Estimates from a network trained on simulations for known or invented materials

ML-r2SCAN+rVV10 predicts that I4/mmm Nd2O2Te(101) on P213 RhSi(100) (remark: this method failed a lab check) has a work of separation W_sep of 1.22 J m⁻².
ML-r2SCAN+rVV10 predicts that a SiGe (110) [F-43m]/MgRh2O4 (100) [Fd-3m] junction (remark: this method failed a lab check) has a work of separation W_sep of 3.74 J m⁻².
ML-r2SCAN+rVV10 predicts that Fm-3m NaCl(100) on I4/mmm Bi2O2Te(103) (remark: this method failed a lab check) has a work of separation W_sep of 0.36 J m⁻².
ML-r2SCAN+rVV10 predicts that Fm-3m CaF2(110) on I4/mmm Li2CN2(101) (remark: this method failed a lab check) has a work of separation W_sep of 0.84 J m⁻².